Values estimated by a neural network for known or invented materials (not simulated directly):

With ML-r2SCAN, we obtain for In12Co3Cu3Bi4Pt2 in Fm-3m a ħω_p of 2.93 eV.